| Compound | Space group | Functional | Estimated band gap [eV] |
|---|---|---|---|
| Cs2TlVOF5 | I4mm | ML-r2SCAN+U | 2.6 |